Estimates, from a fitted model

The room-temperature ML-estimated direct gap in CrSi$_{0.8}$Ge$_{0.2}$Te$_3$ is 1.11 eV.